Surrogate-model predictions

| Compound | Symmetry | System | Functional | Remark | Result |
|---|---|---|---|---|---|
| α-quartz SiO2 | - | hydrogen-chromium pair (H_{i}–Cr_{i}) | ML-hybrid DFT (HSE06) | - | pair binding energy (isolated defects minus complex) for (Cr_{i}-H_{i})^0 from Cr_{i}^+ + H_{i}^- 2.51 eV |
| 4H-SiC | P6_3mc | nickel-fluorine pair (Ni_{i}–F_{C}) | ML-estimated hybrid DFT (HSE06) | - | pair binding energy (isolated defects minus complex) for (F_{C}-Ni_{i})^2+ from F_{C}^+ + Ni_{i}^+ 1.18 eV |
| CuAu-I ordered GaInAs2 | - | vacancy-potassium pair (VGa–KIn), ordered alloy phase | surrogate hybrid DFT (HSE06) | - | pair binding energy (isolated defects minus complex) for (K_{In}-Vac_{Ga})^0 from K_{In}^0 + Vac_{Ga}^- + h⁺ 1.34 eV |
| monoclinic HfO2 | P2_1/c | silicon-manganese pair (SiHf–MnHf) | estimated hybrid DFT (HSE06) | shallow levels aren't counted | (+/2+) defect level above the top of the valence band 0.62 eV |
| ZnTe | - | bromine hopping between interstitial positions, +1 charge state | surrogate hybrid DFT (HSE06) | - | migration barrier 0.71 eV |
| Si | - | nitrogen-gold pair (N_{i}–Au_{Si}) | ML-estimated hybrid DFT (HSE06) | shallow levels aren't counted | (-/0) defect level above the top of the valence band 0.73 eV |
| GeO2 | P3_121 | carbon hopping between interstitial positions, α-quartz, neutral | ML-estimated DFT (r2SCAN) | - | migration barrier 2.27 eV |
| TiO2 | P4_2/mnm | antimony hopping between interstitial positions, rutile, +1 charge state | ML-predicted DFT (r2SCAN) | - | migration barrier 1.2 eV |